Estimates for ideal, clean interfaces

Within ML-predicted r²SCAN+rVV10, B2 VTc (100) deposited on orthorhombic Cu2GeTe3 (101) is found to have a W_sep of 3.19 J/m².